Read every value below as a machine-learned estimate of what the stated method would give, not as a calculation or measurement. Some random noise has been added.

Property: binding energy (separated minus paired, all defects neutral); system: Mg occupying one Ge site as a nearest neighbour of a single Nb interstitial in germanium; surrogate HSE06 value: about 2.18 eV.
Checked the surrogate r2SCAN+rVV10 work of adhesion (energy per area to part the interface into relaxed surfaces, leaving the impurity where the energy is lower) for NiAl(110) deposited over 1.2e15 B atoms per square centimetre on α-MoB-type WB(112) (remark: this method has passed no lab check, and failed one on pairs that react) and got about 2.8 J/m².
The predicted bulk-to-interface segregation energy for Sr on Si(001) with Ni at an interstitial site at the interface (remark: an idealized interface), using surrogate r2SCAN, is -0.8 eV.
The surrogate r2SCAN functional places the best-site segregation energy for a single Ga atom replacing Si sitting between the ScPt3 film and the Si(001) surface (remark: an idealized interface) at -1.1 eV.
The interfacial segregation energy (energy at the preferred interface site, taking the semiconductor interior as zero) for an interface between Sc3Si5 (AlB2 type with ordered vacancies) and SiGe(001) containing one Be atom in place of a host Si atom (remark: an idealized interface), according to surrogate r2SCAN, is -1.73 eV.
Applied to the Sb_Ge substitutional defect at the junction of LaS and Ge(001) (remark: an idealized interface), surrogate r2SCAN gives the interfacial segregation energy as about -1.4 eV.
Based on surrogate HSE06, the complex binding energy (sum of the two neutral formation energies minus that of the neutral pair) for Sr occupying one Si site immediately neighbouring the Hf_i defect in SiGe, ordered as zinc blende (the real alloy is random) is estimated at 2.51 eV.
Method: surrogate r2SCAN+rVV10; property: work of separation (relaxed separated slabs minus the joined interface, per unit area, with the impurity on its preferred side); structure: Cr(110) on Zr-ended SrZrO3(101) (orthorhombic perovskite structure) with a sheet density of 6.0e14 H atoms per cm² where the two meet (remark: this method failed a lab check: a work of adhesion's change between two substrates); value: 1.39 J/m².
For the GdSi/Ge(110) heterointerface hosting an extra Zn atom between lattice sites (remark: an idealized interface), the segregation energy (negative when the best interface site is more stable than a site inside the semiconductor) expected from surrogate r2SCAN is -2.46 eV.
If you need the neutral-pair binding energy (positive when the pair is more stable than its separate neutral parts) for a single Ru interstitial and the Ta_i defect in adjacent positions in the tetragonal SrTiO3 lattice, surrogate HSE06 gives 1.73 eV.
Checked the surrogate r2SCAN relaxed work of separation (impurity left on the energetically preferred surface) for the In(101)/TaN-ended Ta2N(-12-11) (ε-Fe2N structure) interface with O impurities at 3.9e14 cm⁻² (remark: not checked against measurements) and got 1.12 J/m2.
The segregation energy (dopant energy at the best interface site minus that inside the semiconductor) obtained with surrogate r2SCAN for Mg on a host lattice site at an interface site in the Hf5Ge3 (Mn5Si3 type)/SiGe(110) stack (remark: an idealized interface) is -1.9 eV.
